Rough figures, taken from calculations and perturbed at random

approximate HSE06 gives N at a site normally held by O as a nearest neighbour of a single Ti atom replacing Hf in monoclinic HfO2 a pair binding energy (N_O(-1) + Ti_Hf(0) → N_O–Ti_Hf(-1)) of 0.11 eV.